Neural-network predictions for possibly hypothetical materials.

SiO2 with a largely disordered Cu metal gate | ML-DFT-r2SCAN (remark: a learned potential made the glass) | unrelaxed work of separation 0.39 J/m²